Among its properties, Ca3Sn12.75Ir4Pb0.25 has an ML-estimated resistivity ρ of 133 μΩ-cm.